ML-HSE predicts that the (112̄0) rhombohedral Bi₂PbS₄ surface in R3̄m (from the bulk band edges) has a valence band maximum below the vacuum level of 5.30 eV.

ML-r²SCAN predicts that the (010) wurtz-stannite CdLi₂S₄Si surface (from the bulk band edges) has a valence band maximum below the vacuum level of 6.18 eV.